Estimates for ideal, clean interfaces

crystal  theory  remark  interfacial work of separation [J/m²]
B2 TbZn (100) on a cubic Laves phase MgCu₂ (111) substrate  ML-r2SCAN+rVV10  -  2.94
C2/m In2Ge2O7(010) on Fm-3m SrO(100)  ML-r2SCAN+rVV10  -  1.29
Cmcm ZrSi2(001) on R-3m Bi4Se3(0001)  ML-r2SCAN+rVV10  -  0.7
orthorhombic HfSi₂ (010) on an orthorhombic YAlO₃ (100) substrate  ML-r2SCAN+rVV10  this method failed a lab check: work of separation  1.54
hexagonal AuSn (0001) on a tetragonal SmSF (001) substrate  ML-r2SCAN+rVV10  this method failed a lab check: work of separation  0.86
orthorhombic Fe₃Al₂Si₄ (010) on a cubic AlAs (110) substrate  ML-r2SCAN+rVV10  this method failed a lab check: work of separation  1.91
monoclinic Ni₃Sn₄ (001) on a cubic Ca (111) substrate  ML-r2SCAN+rVV10  -  1.9
hexagonal AuSn (10-11) on a β-TeO₃ (10-11) substrate  ML-r2SCAN+rVV10  this method failed a lab check: work of separation  2.54
A15 Nb₃Te (100) on a hexagonal ZrB₂ (11-20) substrate  ML-r2SCAN+rVV10  -  4.53
cubic ZrB₁₂ (110) on a half-Heusler ZrCoBi (110) substrate  ML-r2SCAN+rVV10  this method failed a lab check: work of separation  3.1
Fd-3m LuRh2(111) on P6322 BaAl2O4(0001)  ML-r2SCAN+rVV10  this method failed a lab check: work of separation  3.63
cubic Pd₁₃Te₃ (111) on a rutile-type RuO₂ (100) substrate  ML-r2SCAN+rVV10  -  1.66
cubic PtAl (111) on a rhombohedral Sr₂NBr (0001) substrate  ML-r2SCAN+rVV10  this method failed a lab check: work of separation  0.42
Fm-3m Co2MnGa(100) on P-3m1 MgAl2C2(0001)  ML-r2SCAN+rVV10  this method failed a lab check: work of separation  3.1
tetragonal Cu₂ZnGeSe₄ (101) on a rhombohedral NaTmS₂ (0001) substrate  ML-r2SCAN+rVV10  -  0.44
Im-3m Nb(110) on Fm-3m Rb2Te(110)  ML-r2SCAN+rVV10  this method failed a lab check: work of separation  0.81
cubic FeRh (100) on an emplectite BiCuS₂ (001) substrate  ML-r2SCAN+rVV10  this method failed a lab check: work of separation  2.88
hexagonal Ru (10-10) on a full-Heusler Co₂MnSn (100) substrate  ML-r2SCAN+rVV10  -  5.01
TiSi₂ (001) (Fddd) on a face-centered cubic Pt (100) substrate  ML-r2SCAN+rVV10  -  5.11
rhombohedral Ni₃S₂ (10-11) on an orthorhombic Cu₃Ge (001) substrate  ML-r2SCAN+rVV10  -  1.58
half-Heusler DyNiSb (110) on a rhombohedral Ca₂PI (10-14) substrate  ML-r2SCAN+rVV10  -  0.84
hexagonal AuSn (10-10) on a tetragonal Fe₂B (101) substrate  ML-r2SCAN+rVV10  -  2.37
P-3m1 La2O2S(0001) on P212121 BaSiO3(001)  ML-r2SCAN+rVV10  -  0.78
ζ-Fe2N-type W₂C (101) on a trigonal BiPO₄ (0001) substrate  ML-r2SCAN+rVV10  this method failed a lab check: work of separation  2.25
film of Cu (111) on Mg-terminated KMgF₃ (001)  ML-r2SCAN+rVV10  this method failed a lab check: a work of adhesion's change between two substrates  0.47
tetragonal Mn₂Au (001) on a L12 VRh₃ (100) substrate  ML-r2SCAN+rVV10  -  4.22
face-centered cubic Al (100) on a cubic ScNiBi (100) substrate  ML-r2SCAN+rVV10  this method failed a lab check: work of separation  2.3
rhombohedral RbTmO₂ (0001) on a monoclinic YTaO₄ (010) substrate  ML-r2SCAN+rVV10  -  0.27
cubic Sr₃SnO (100) on a rhombohedral IrF₃ (10-14) substrate  ML-r2SCAN+rVV10  this method failed a lab check: work of separation  3.64
WC-type ZrTe (10-10) on a D0a Cu₃Al (021) substrate  ML-r2SCAN+rVV10  -  0.91
trigonal MgO₂H₂ (0001) on a cubic ZrO₂ (111) substrate  ML-r2SCAN+rVV10  -  0.47
tetragonal Sn (110) on a hexagonal Be (10-11) substrate  ML-r2SCAN+rVV10  -  1.64